Q: What does ML-r²SCAN+D3 give for melt-quenched amorphous Ga0.05Ge0.11As0.17Te0.38S0.29 (remark: a learned potential made the glass)?
A: The predicted energy gap excluding band tails is 1.3 eV.